# Estimates from a network trained on simulations for real and hypothetical materials (not calculations)

CoAl(110) on SiO2(101) (α-cristobalite structure) by ML-r2SCAN+rVV10 (remark: this method failed a lab check) => interfacial cleavage energy 0.22 J m-2
MgO (110) with a Cr (110) overlayer by ML-r2SCAN+rVV10 (remark: this method failed a lab check) => interfacial cleavage energy 2.45 J m-2
AgMg(110) on CaF2(110) (fluorite structure) by ML-r2SCAN+rVV10 (remark: this method failed a lab check) => interfacial cleavage energy 0.66 J m-2
Sc2Si2O7 (110) with a Sb (0001) overlayer by ML-r2SCAN+rVV10 (remark: this method failed a lab check) => interfacial cleavage energy 0.28 J m-2
TaB (101) with an Ag (111) overlayer by ML-r2SCAN+rVV10 (remark: this method failed a lab check) => interfacial cleavage energy 2.48 J m-2
Na(110) on Mo2N(001) (anti-anatase structure) by ML-r2SCAN+rVV10 (remark: this method failed a lab check) => interfacial cleavage energy 1.20 J m-2
AgMg(110) on NaTaO3(010) (orthorhombic perovskite structure) by ML-r2SCAN+rVV10 (remark: this method failed a lab check) => interfacial cleavage energy 0.66 J m-2
Hf-terminated SrHfO3 (101) with a V (110) overlayer by ML-r2SCAN+rVV10 (remark: this method failed a lab check) => interfacial cleavage energy 2.10 J m-2
LiTaO3 (10−10) with an AgMg (110) overlayer by ML-r2SCAN+rVV10 (remark: this method failed a lab check) => interfacial cleavage energy 1.04 J m-2
BeO (11−20) with a K (110) overlayer by ML-r2SCAN+rVV10 (remark: this method failed a lab check) => interfacial cleavage energy 0.19 J m-2
Ag(001) on YSi(010) (CrB structure) by ML-r2SCAN+rVV10 (remark: this method failed a lab check) => interfacial cleavage energy 1.82 J m-2
NbSi2 (11−21) with an Y (0001) overlayer by ML-r2SCAN+rVV10 (remark: this method failed a lab check) => interfacial cleavage energy 3.16 J m-2
Zr-terminated Zr2SnC (0001) with an Au (111) overlayer by ML-r2SCAN+rVV10 (remark: this method failed a lab check) => interfacial cleavage energy 4.19 J m-2
Si-terminated W5Si3 (110) with a Na (110) overlayer by ML-r2SCAN+rVV10 (remark: this method failed a lab check) => interfacial cleavage energy 1.39 J m-2
C-terminated W2C (110) with a Rh (111) overlayer by ML-r2SCAN+rVV10 (remark: this method failed a lab check) => interfacial cleavage energy 4.05 J m-2
Pt(001) on VC(110) (rock salt structure) by ML-r2SCAN+rVV10 (remark: this method failed a lab check) => interfacial cleavage energy 4.76 J m-2
Y2SiO5 (−111) with a Tl (0001) overlayer by ML-r2SCAN+rVV10 (remark: this method failed a lab check) => interfacial cleavage energy 0.58 J m-2
Si-terminated CoSi (111) with a Rh (111) overlayer by ML-r2SCAN+rVV10 (remark: this method failed a lab check) => interfacial cleavage energy 4.32 J m-2
Ag(111) on Nb2O5(111) (B-type pentoxide structure) by ML-r2SCAN+rVV10 (remark: this method failed a lab check) => interfacial cleavage energy 0.65 J m-2
CaWO4 (001) with an Al (111) overlayer by ML-r2SCAN+rVV10 (remark: this method failed a lab check) => interfacial cleavage energy 0.57 J m-2
Nb(110) on TiN(110) (rock salt structure) by ML-r2SCAN+rVV10 (remark: this method failed a lab check) => interfacial cleavage energy 3.90 J m-2
SrHfO3 (001) with a Ta (110) overlayer by ML-r2SCAN+rVV10 (remark: this method failed a lab check) => interfacial cleavage energy 2.15 J m-2
Nb-terminated NbB2 (0001) with a Zn (0001) overlayer by ML-r2SCAN+rVV10 (remark: this method failed a lab check) => interfacial cleavage energy 3.53 J m-2
Li3PO4 (110) with a Bi (0001) overlayer by ML-r2SCAN+rVV10 (remark: this method failed a lab check) => interfacial cleavage energy 0.21 J m-2